At the ML-r2SCAN+rVV10 level, ZnGaOx glass (Zn:Ga = 84:16) (remark: a learned potential made the glass) shows a Young's modulus of 89 GPa.
At the ML-r2SCAN+rVV10 level, HgCdSe2 (C2) shows an electron effective mass of 0.104 m_e.
At the ML-DD-RSH-CAM level, S vacancy in PdS2 (R-3m) (remark: further charges may be stable) shows a transition level above valence band (+1/0) of 0.41 eV.
According to ML-r2SCAN, the barium–lanthanum anti-site defect pair in Ba2 La1 Pd2 (P4/mbm, no. 127) (charge: 0) has an energy to exchange two nearby atoms of 0.11 eV.
According to ML-r2SCAN, F4 Ga1 (R-3m, no. 166) (300 K) has an isotopically pure lattice thermal conductivity of 5.2 W/(m K).
According to ML-r2SCAN with HSE06 band edges, Na on Ba's site in Ba2MgWO6 (I4/m) (in the growth that favours it most) (remark: further charges may be stable) has a formation energy with Fermi level in mid gap of 0.49 eV.
According to ML-r2SCAN, Hg1 S2 Zn1 (I-42d, no. 122) has a mean linear thermal expansion at 300 K of 6.5 ppm/K.
According to ML-r2SCAN with HSE06 band edges, the Zr₂Ag/6H-SiC(000-1) contact (remark: this method failed a lab check) has an electron barrier of 1.07 eV.